CsKFe<sub>2</sub>P<sub>2</sub> [P4mm] | ML-hybrid DFT (HSE06) | predicted band gap: 0.57 eV
Sb<sub>16</sub>Pb<sub>14</sub>Se<sub>19</sub>S<sub>19</sub> (101) [P2] | ML-r2SCAN+rVV10 | ionization potential (IP): 5.13 eV
Sr2TmTaO6 [Imm2] | ML-DD-r2SCANH (remark: 4f levels left out) | predicted band gap: 6.26 eV
Ag2SiSeS2 [Imm2], Ag on Si's site | ML-hybrid DFT (HSE06) (remark: further charges may be stable) | donor level (+1/0) above E<sub>v</sub>: 0.04 eV